| formula | symmetry | functional | electronic DOS g(EF) [per eV per atom] |
|---|---|---|---|
| ScYGa | Pnma | ML-DFT (PBEsol) | 0.96 |